| Formula | Space group | Theory | Density [g/cm³] |
|---|---|---|---|
| NiRh2O5 | Imma | ML-HSE06 hybrid DFT | 6.52 |